Within ML-r²SCAN+rVV10 on a learned potential's paths, V$_{Te}$ migration in Sb$_3$Te$_5$ [C2/m] (path: the easiest) is found to have a migration energy ΔE$_m$ of 0.78 eV. Ni alloyed with Cr (T = 900 K) was studied in ML-r2SCAN meta-GGA, where its GB segregation free energy equals -0.18 eV. Within ML-r2SCAN meta-GGA, a Ta$_5$Si$_3$/ZnO(0001) Schottky contact is found to have an energy per unit interface area of 0.29 J/m2. Sr vacancy in Sr2TiO3F2 [P4/nmm] was studied in ML-DD-RSH-CAM (remark: further charges may be stable), where its trap level E$_t$ − E$_v$ (0/-) equals 1.59 eV. a-GaGeAsTe (atomic ratio Ga:Ge:As:Te = 37:26:16:21) was studied in ML-r²SCAN+D3 (remark: a learned potential made the glass), where its predicted electronic gap not counting tail states equals 1.36 eV. The (112) surface of Hf4ZrSi3 [I4/mcm] was studied in ML-r2SCAN meta-GGA, where its workfunction equals 3.60 eV. a-GeAsSe (atomic ratio Ge:As:Se = 48:26:26) was studied in ML-r²SCAN+rVV10 (remark: a learned potential made the glass), where its mass density (ρ) equals 4.92 g/cm3. NaGaSnPo$_2$Se$_2$ [P-1] was studied in ML-r²SCAN+rVV10, where its predicted bandgap energy equals 0.77 eV. CaMg$_2$Ga$_6$O$_{12}$ [P-6] was studied in ML-r2SCAN meta-GGA, where its formation energy from the elements equals -2.35 eV atom⁻¹. The (001) surface of Lu6Si3GeCN3 [P4] was studied in ML-r2SCAN meta-GGA, where its surface energy γ equals 1.27 J/m2. Within ML-r2SCAN meta-GGA, Ba$_4$Sr$_3$Ca$_3$O$_{10}$ [I4$_1$/amd] is found to have a G-modulus of 45.9 GPa. A dilute solid solution of titanium in face-centered cubic Rh was studied in ML-r2SCAN meta-GGA, where its impurity solution energy relative to its pure element equals -2.68 eV. Within ML-r2SCAN meta-GGA, K2AgAlSbAs [C2/m] (remark: without LO-TO splitting) is found to have a maximum zone-center phonon frequency (no LO-TO splitting) of 339 cm-1. Within ML-r2SCAN meta-GGA, a dilute Sc solute in Pd [Fm-3m] is found to have an impurity solution energy relative to its pure element of -3.69 eV. Within ML-r2SCAN meta-GGA, Sc$_{18}$Ti$_3$Al$_{18}$Ga$_2$ [Immm] is found to have a bulk modulus K of 86 GPa. Within ML-r²SCAN+rVV10, a bilayer of Ta$_2$S (remark: this method failed a lab check) is found to have a work of adhesion of 0.622 J/m2.